Machine-learning estimates for materials that may not exist (not calculations)

ML-r²SCAN+rVV10 predicts that the orthorhombic Cu₂HgSiSe₄(010)/cubic germanium(111) interface (remark: this method failed a lab check) has an ideal work of separation (W_sep) of 0.9 J/m2.
ML-r²SCAN+rVV10 gives the trigonal barium zincate (0001)/trigonal lanthanum oxide (0001) interface (remark: this method failed a lab check) an ideal work of separation (W_sep) of 1.4 J/m2.
ML-r²SCAN+rVV10 predicts that the hexagonal PtSn(101̄0)/monoclinic Gd₃BiO₃(100) interface (remark: this method failed a lab check) has an ideal work of separation (W_sep) of 1.3 J/m2.
ML-r²SCAN+rVV10 predicts that the cubic Cu₃Au(100)/hexagonal palladium monotelluride (101̄1) interface (remark: this method failed a lab check) has an ideal work of separation (W_sep) of 2.3 J/m2.
ML-r²SCAN+rVV10 gives the hexagonal Mo₂GaC(0001)/cubic indium arsenide (110) interface (remark: this method failed a lab check) an ideal work of separation (W_sep) of 2.8 J/m2.
ML-r²SCAN+rVV10 predicts that the cubic TbMg(100)/tetragonal dinickel boride (101) interface (remark: this method failed a lab check) has an ideal work of separation (W_sep) of 3.9 J/m2.
ML-r²SCAN+rVV10 predicts that Im-3m Na(110) on P63/mmc MoSe2(0001) (remark: this method failed a lab check) has an ideal work of separation (W_sep) of 0.6 J/m2.
ML-r²SCAN+rVV10 predicts that the hexagonal hafnium(101̄0)/orthorhombic lanthanum yttrium oxide (110) interface (remark: this method failed a lab check) has an ideal work of separation (W_sep) of 2.2 J/m2.